triclinic ordered Mg2Ta0.5Nb0.5N3 [P1] by ML-DFT-r2SCAN → r2SCAN high-frequency relative permittivity 7.59
rhombohedral Li7SbO6 [R3] by ML-DFT-r2SCAN → r2SCAN high-frequency relative permittivity 2.98
tetragonal La3MoN5 [I4/mcm] by ML-DFT-HSE06 → optical dielectric constant 7.86
SrFe5Cu3Ni2O12 [P-1] by ML-DFT-HSE06 → optical dielectric constant 5.60
monoclinic Mg2Ge3O8 [C2/m] by ML-DFT-r2SCAN → r2SCAN high-frequency relative permittivity 3.30
triclinic SmAc3Be4O10 [P-1] by ML-r2SCAN0 → optical dielectric constant 3.57
monoclinic Bi3Ta12SbO36 [Cm] by ML-r2SCANh → optical dielectric constant 4.92
hexagonal GaInO3 [P6_3/mmc] by ML-DFT-HSE06 → optical dielectric constant 3.86
orthorhombic Cs2PaUS6 [Pmn2_1] by ML-r2SCAN and r2SCAN+rVV10 → optical dielectric constant 7.00
monoclinic C5H11MoSO6 [Cc] by ML-DFT-HSE06 → optical dielectric constant 2.74
monoclinic KGa2TeS2 [C2/c] by ML-DFT-r2SCAN → optical dielectric constant 5.12
monoclinic ordered AlAs0.8P0.2 [C2] by ML-r2SCAN and r2SCAN+rVV10 → optical dielectric constant 8.1